Properties predicted by machine learning for real and hypothetical materials (not calculations):

When Cd4NiTe5 [R3m] is calculated with ML-r2SCAN+rVV10, the average LTC at 300 K excluding isotope scattering, from r2SCAN Boltzmann transport calculations is 2.5 W/(m·K).
When the junction between CdSe and Zn0.5Mg0.5Se0.125Te0.875, pseudomorphic on CdSe(110) is calculated with ML-HSE06 with spin–orbit coupling (remark: this method failed a lab check), the VBO (first layer relative to the second layer) is -0.4 eV.
When Fe2HfSe4 [P32] is calculated with ML-DFT (r2SCAN), the average electron effective mass is 2.4 m_e.
When Ag16CdB15Se32 [I-4] is calculated with ML-r2SCANh, the formation energy is -0.2 eV atom⁻¹.